{"compound": "Sc2Zn2Ga2Ni13Mo", "space_group": "P63/mmc", "method": "ML-r²SCAN", "interband ε2 (0.75 eV)": 69}
{"compound": "rhombohedral Ca8CAs3S3", "space_group": "#166", "method": "ML-r2SCAN+rVV10", "wavelength (dip in reflectance) [nm]": 621}
{"compound": "monoclinic K9Ba4SbAs4O10", "space_group": "#8", "method": "ML-r2SCAN+rVV10 and r2SCAN", "electron Frohlich coupling": 4}
{"compound": "tetragonal Ag2CsCo2F7", "space_group": "#81", "method": "ML-r2SCAN+U shifted to the HSE06 gap", "onset of direct absorption at 10 per μm [eV]": 5.7}
{"compound": "tetragonal Ti4TaSn3", "space_group": "#139", "method": "ML-r²SCAN", "cohesive energy [eV/atom]": 4.9}
{"compound": "Ca11Pt4Mn9", "space_group": "Cmmm", "method": "ML-r²SCAN", "cohesive energy [eV/atom]": 3.5}
{"compound": "Zr5VMn4", "space_group": "Ibam", "method": "ML-r²SCAN", "hydrostatic bulk modulus [GPa]": 76}
{"compound": "Ba2Pd4Sn3In", "space_group": "P-4m2", "method": "ML-r²SCAN", "absorption of a small sphere in water (700 to 1350 nm) [μm²/μm³]": 5.2}
{"compound": "rhombohedral Cs2NaAmBr6", "space_group": "#148", "method": "ML-r2SCAN+rVV10", "hole density of states mass [m_e]": 8}
{"compound": "hexagonal RbPrCdS3", "space_group": "#186", "method": "ML-r²SCAN", "highest polar longitudinal frequency [cm-1]": 314}
{"compound": "monoclinic Ba8Cd2Al", "space_group": "#12", "method": "ML-r2SCAN+rVV10", "states at Fermi level [per eV per atom]": 0.8}
{"compound": "triclinic Li4Re3TcS16", "space_group": "#2", "method": "ML-r2SCAN shifted to the HSE06 gap", "Abbe number": 5.8}
{"compound": "tetragonal NaCdBrCl2", "space_group": "#123", "method": "ML-r2SCAN+rVV10", "predicted least direct gap [eV]": 3.1}
{"compound": "orthorhombic CuAlTeS", "space_group": "#24", "system": "T = 300 K", "method": "ML-r²SCAN", "frequency below which heat is carried (90%) [cm-1]": 66}
{"compound": "orthorhombic ZrCoIn", "space_group": "#51", "method": "ML-r²SCAN", "largest spin moment within a sphere [μB]": 1.3}
{"compound": "monoclinic ordered CrAgSe0.5S1.5", "space_group": "#8", "method": "ML-r²SCAN", "vibrational free energy (200 K) [meV/atom]": 10}
{"compound": "trigonal RhPdBi2", "space_group": "#164", "method": "ML-r²SCAN", "states at Fermi level [per eV per atom]": 0.53}
{"compound": "monoclinic Y12MoC4SO6", "space_group": "#6", "method": "ML-r²SCAN", "elastic constant (C33) [GPa]": 226}
{"compound": "monoclinic SrRh3Sb2", "space_group": "#12", "method": "ML-r²SCAN", "resistivity times mean free path along worst axis [×10⁻¹⁶ Ω m²]": 60}
{"compound": "rhombohedral Ni5Ag2Pd4Pt6Au3", "space_group": "#166", "method": "ML-r²SCAN", "interband ε2 (1 eV)": 45}
{"compound": "tetragonal Sc2Pb3Ga5", "space_group": "#115", "method": "ML-r²SCAN", "mean interband ε2 from 800 to 2500 nm": 68}
{"compound": "rhombohedral ScAlO2", "space_group": "#166", "method": "ML-r²SCAN", "interband ε2 (5 eV)": 1.8}
{"compound": "cubic MgRh4Si", "space_group": "#216", "method": "ML-r²SCAN", "widest phonon gap [cm-1]": 31}
{"compound": "Sc8In", "space_group": "I4/mmm", "method": "ML-r²SCAN", "interband ε2 (0.5 eV)": 66}
{"compound": "tetragonal RbZnAs", "space_group": "#129", "method": "ML-HSE06+D3", "density [g/cm³]": 5.1}
{"compound": "orthorhombic strontium hexahydroxocuprate(II)", "space_group": "#19", "method": "ML-r2SCAN and HSE06", "strongest infrared line [cm-1]": 3554}
{"compound": "trigonal Eu2H3Br", "space_group": "#164", "method": "ML-r²SCAN", "predicted least direct gap [eV]": 0.5}
{"compound": "monoclinic NbSe2S", "space_group": "#11", "method": "ML-r²SCAN", "interband ε2 (1.25 eV)": 7}
{"compound": "P", "space_group": "Cmce", "method": "ML-r2SCAN+rVV10", "vibrational free energy (200 K) [meV/atom]": 42}
{"compound": "trigonal Fr2HfF6", "space_group": "#164", "method": "ML-r2SCAN + SOC", "r2SCAN gap with the coupling [eV]": 7.6}
{"compound": "orthorhombic V2CrRu3", "space_group": "#65", "method": "ML-r²SCAN", "absorption of a small sphere in water (400 to 700 nm) [μm²/μm³]": 6.9}
{"compound": "NaLi5MgTe4", "space_group": "R3m", "system": "at 300 K", "method": "ML-r²SCAN", "lattice thermal conductivity [W/(m K)]": 2.4}